Calculated results with some random noise added

formula	symmetry	system	functional	complex binding energy for neutral defects (isolated defects minus complex) [eV]
monoclinic HfO2	P21/c	Si on Hf's site next to interstitial Li	approximate DFT-HSE06	2.27